1L-MoSSe (Se side down) contacted by Sc(10-10) by ML-r²SCAN+rVV10 -> unrelaxed work of separation W_sep 2.56 J m-2
monolayer WSe2 on Fe(110) by ML-r²SCAN+rVV10 -> unrelaxed work of separation W_sep 1.19 J m-2
monolayer HfSe2 on Tl(10-10) by ML-r²SCAN+rVV10 -> unrelaxed work of separation W_sep 0.48 J m-2
1L-Bi2Se3 contacted by Os(0001) by ML-r²SCAN+rVV10 -> unrelaxed work of separation W_sep 2.55 J m-2
1L-BiOCl contacted by Sn(100) by ML-r²SCAN+rVV10 -> unrelaxed work of separation W_sep 0.27 J m-2
1L-h-BN contacted by TiSe2 by ML-r²SCAN+rVV10 -> unrelaxed work of separation W_sep 0.26 J m-2
monolayer α-In2Se3 (tetrahedral In down) on Zr(0001) by ML-r²SCAN+rVV10 -> unrelaxed work of separation W_sep 5.83 J m-2
monolayer WSi2N4 on Cr(110) by ML-r²SCAN+rVV10 -> unrelaxed work of separation W_sep 0.98 J m-2
1L-PbI2 contacted by NbSe2 by ML-r²SCAN+rVV10 -> unrelaxed work of separation W_sep 0.20 J m-2
1L-BiOI contacted by CuZn(110) by ML-r²SCAN+rVV10 -> unrelaxed work of separation W_sep 0.34 J m-2
1L-PdSe2 contacted by 1T-TaSe2 by ML-r²SCAN+rVV10 -> unrelaxed work of separation W_sep 0.28 J m-2
1L-h-BN contacted by NiAl(110) by ML-r²SCAN+rVV10 -> unrelaxed work of separation W_sep 0.30 J m-2
1L-ZrS2 contacted by Mg(0001) by ML-r²SCAN+rVV10 -> unrelaxed work of separation W_sep 1.10 J m-2
1L-WSSe (S side down) contacted by TiC(100) by ML-r²SCAN+rVV10 -> unrelaxed work of separation W_sep 0.43 J m-2
1L-h-BN contacted by Tl(0001) by ML-r²SCAN+rVV10 -> unrelaxed work of separation W_sep 0.28 J m-2
monolayer PtS2 on ZrTe2 by ML-r²SCAN+rVV10 -> unrelaxed work of separation W_sep 0.25 J m-2
1L-ZrNCl contacted by Cu(100) by ML-r²SCAN+rVV10 -> unrelaxed work of separation W_sep 0.44 J m-2
1L-h-BN contacted by NbS2 by ML-r²SCAN+rVV10 -> unrelaxed work of separation W_sep 0.29 J m-2
1L-BiOBr contacted by Ti2CCl2 by ML-r²SCAN+rVV10 -> unrelaxed work of separation W_sep 0.23 J m-2
1L-h-BN contacted by MoSi2(110) by ML-r²SCAN+rVV10 -> unrelaxed work of separation W_sep 0.36 J m-2
1L-PtSe2 contacted by HfTe2 by ML-r²SCAN+rVV10 -> unrelaxed work of separation W_sep 0.25 J m-2
monolayer α-In2Se3 (octahedral In down) on Pd(100) by ML-r²SCAN+rVV10 -> unrelaxed work of separation W_sep 2.12 J m-2
1L-PdS2 contacted by Pt(111) by ML-r²SCAN+rVV10 -> unrelaxed work of separation W_sep 1.49 J m-2
1L-ZrSe2 contacted by Cu3Au(111) by ML-r²SCAN+rVV10 -> unrelaxed work of separation W_sep 0.89 J m-2
1L-PtTe2 contacted by As(01-12) by ML-r²SCAN+rVV10 -> unrelaxed work of separation W_sep 0.38 J m-2
1L-GaTe contacted by Pd(100) by ML-r²SCAN+rVV10 -> unrelaxed work of separation W_sep 1.57 J m-2
1L-WSi2N4 contacted by Ni(100) by ML-r²SCAN+rVV10 -> unrelaxed work of separation W_sep 0.78 J m-2
1L-Sb2Te3 contacted by Co(0001) by ML-r²SCAN+rVV10 -> unrelaxed work of separation W_sep 1.46 J m-2
1L-GaSe contacted by RhTe2 by ML-r²SCAN+rVV10 -> unrelaxed work of separation W_sep 0.26 J m-2
1L-GaS contacted by AuIn2(111) by ML-r²SCAN+rVV10 -> unrelaxed work of separation W_sep 0.28 J m-2